Output of a DFT surrogate for materials that may not exist

PtSb(10-10)/barium oxide (100) interface by ML-r2SCAN+rVV10 with HSE06 band edges (remark: this method failed a lab check) => electron barrier 1.51 eV
O6Pt2Zr in P-31m by ML-DFT-r2SCAN => energy of formation -1.62 eV/atom
Rh5Zn2Zr in I4/mmm by ML-DFT-r2SCAN => estimated band gap 0.00 eV
In0.3125Ga0.6875As/Al0.75Ga0.25As heterojunction on a (001) InP substrate by ML-HSE06+SOC (remark: this method failed a lab check) => electron barrier from the first layer into the second 0.67 eV
CoLi3MnO5 in C2/m by ML-r2SCAN+U => mean electron mass 3.3 m_e
MoO20Y12 in I23 by ML-DFT-HSE06 => estimated band gap 2.00 eV
HfMo2O14Tc3 in Amm2 by ML-DFT-r2SCAN => energy of formation -2.11 eV/atom
P6/mmm TaB2(10-11) on P-3m1 BaMg2As2(0001) by ML-r2SCAN+rVV10 with HSE06 band edges (remark: this method failed a lab check) => electron barrier 0.48 eV
Mg3ScSe2Si2Te6 in I-42m by ML-r2SCAN+rVV10 => shear modulus 11.0 GPa
lanthanum metal (La) in P4132, gallium dissolved at low concentration by ML-DFT-r2SCAN => heat of solution from its element -0.96 eV
Al7HfIr2Zr5 in P31 by ML-DFT-r2SCAN => estimated band gap 0.00 eV
F6HfLiNa(11-20) surface in P-31c by ML-DFT-r2SCAN => surface energy 0.42 J/m2
AsGe2In(11-20) surface in R3m by ML-DFT-r2SCAN => surface energy 0.72 J/m2
Co4Cu3Fe4O24P3 in Cc by ML-r2SCAN+U, with HSE06's ε∞ => static permittivity 14.0
Br4PdTl2 in P21/c by ML-r2SCAN+rVV10 => energy of formation -0.71 eV/atom
La3SbO3 in C2/m, at 300 K by ML-DFT-r2SCAN => isotopically pure lattice thermal conductivity 2.53 W/(m K)